# Surrogate-model predictions (not simulated directly)

orthorhombic Ta3N5(110) deposited on cubic ZrOS(110) by ML-r2SCAN+rVV10 (remark: this method failed a lab check) -> work of interfacial separation 1.50 J/m^2
amorphous B38Si32Ca30 oxide by ML-r²SCAN (remark: a learned potential made the glass) -> zero-frequency dielectric constant 6.71
amorphous Si74Mg17Y9 oxide by an ML model of a learned potential -> ρ 2.57 g/cc
trigonal SnS2(0001) deposited on hexagonal CdS(0001)A by ML-r2SCAN+rVV10 (remark: this method failed a lab check) -> work of interfacial separation 0.30 J/m^2
monoclinic barium gadolinium fluoride (BaGdF5) [#15] by ML-r²SCAN -> CBM effective mass 43 mₑ
trigonal InTlTe3 [#162] by ML-HSE06 -> predicted VBM–CBM gap 0.00 eV
a-Ti0.9Lu0.1Se1.95/single-layer MoSe2 by ML-r2SCAN with hybrid band edges (remark: a learned potential made the glass; this method failed a lab check) -> CBM of Ti0.9Lu0.1Se1.95 relative to MoSe2 0.45 eV
DySbO4 [P-1] by ML-r²SCAN -> shear elastic modulus 76 GPa
amorphous Hf66Ca26B8 oxide by ML-r2SCAN+rVV10 (remark: a learned potential made the glass) -> formation energy relative to the pure elements -3.58 eV atom⁻¹
cubic TiRu(100)/orthorhombic Sc2Te3(001) by ML-r2SCAN+rVV10 with HSE06 band edges (remark: this method failed a lab check) -> Schottky barrier Φn 0.21 eV
HfOs in contact with Ge(001) by ML-r2SCAN with HSE06 band edges (remark: this method failed a lab check) -> Schottky barrier Φn 0.43 eV
triclinic C14H13NO6 [#2] by ML-GW (G0W0 from r2SCAN) -> predicted VBM–CBM gap 4.46 eV